Estimates, from a fitted model

For each compound: ML-estimated enthalpy of formation [eV per atom]; ML-estimated thermal expansion coefficient [10⁻⁶/K]; ML-estimated Debye temperature θ_D [K]
Al6 Ce4 Er1 Lu3 Sn8 -0.66, 14, 249
LaIr9Si4 -0.67, 8, 310
Co1 Gd1 O3 -2.6, 10, 463
Cs2 O3 Sn1 -1.9, 19, 220
Ga1 Ge2 Mn1 -0.13, 16, 358
Hg3 Tm1 -0.42, 22, 143
Cs2 O4 W1 -2.4, 29, 155
Ag2 Al1 Ba1 F7 -3.0, 19, 282
Fe1 Ni4 O5 -1.3, 11, 565
Ho1 Pt1 -1.2, 12, 209
I5 Sb1 -0.17, 36, 98.6
Br2 C1 Sc2 -1.6, 15, 310
Pnma NaI2 -0.9, 41, 115
Ag1 Cu4 O12 P3 -1.7, 10, 409
Au2 Eu1 -0.75, 17, 156
Ag21 Bi1 Ge2 O16 -0.51, 14, 190
In9 Pd5 Sm2 -0.66, 15, 244
Au1 Na3 O3 -1.2, 28, 294
Ag3 Ni2 0.14, 16, 273
Br7 Re3 S7 -0.44, 22, 152
Ba1 F3 K1 -3.7, 25, 281
H2 O5 Rb2 S1 -1.8, 32, 245
Cl8 S3 Sb1 Sc3 -1.8, 19, 222
Ag3 Cl6 Eu1 -1.3, 23, 147